crystal & symmetry & method & m_e* [m₀] \\
\hline
C6H8AgIN2 & P-1 & ML-r²SCAN+rVV10 & 4.0 \\
Tl2CuMgCl6 & P-1 & ML-r²SCAN+U+rVV10 & 8.9 \\
C7H7NO4 & Pna2_1 & ML-r²SCAN+rVV10 & 6.5 \\
BaBi2O4 & C2/m & ML-r²SCAN+rVV10 & 0.62 \\
KTi2Cu5Te4Se3 & P2_1/c & ML-r2SCAN & 2.48 \\
Pu2MnCdAg4O8 & P-1 & ML-r2SCAN & 6.4 \\
Li3U2GaFeF18 & P-1 & ML-r²SCAN+U & 27.1 \\
K3Sm2YO6 & P-3 & ML-r²SCAN+rVV10 & 0.80 \\